Machine-learning estimates for real and hypothetical materials (not calculations)

ML-r2SCAN+rVV10 run on BaSn3S6 (P21/m) finished: elastic constant C66 = 25.5 GPa
ML-r²SCAN run on Y5Si3C (P63/mcm) finished: unscreened plasma energy (minimum over polarisation directions) = 1.30 eV
ML-r²SCAN run on Ho₆Zn₂Al (Fmmm, orthorhombic) finished: highest plasma frequency ωp in any direction = 2.92 eV
ML-r²SCAN run on Hf₈Ir₂Ga (C2/m, monoclinic) finished: electrical resistivity times electron mean free path (ρ·λ) for transport along the best axis = 18.5 ×10⁻¹⁶ Ω m²
ML-r²SCAN run on Sr₄Y₂Nb₂RuS₁₅O₉ (P2₁, monoclinic) finished: stabilisation energy of the electron polaron = 161 meV
ML-r2SCAN+rVV10 run on magnesium tellurite (Pnma, orthorhombic) finished: Young modulus = 147 GPa
ML-r2SCAN + spin-orbit coupling run on C₃₆H₂₆Hf₈ (P1̄, triclinic) finished: r2SCAN+SOC band gap = 1.17 eV
ML-r²SCAN run on Ag₆GeWTe₈ (P6₃mc, hexagonal), at a temperature of 300 K finished: wavenumber below which vibrational modes carry 90% of the heat current = 44.4 cm⁻¹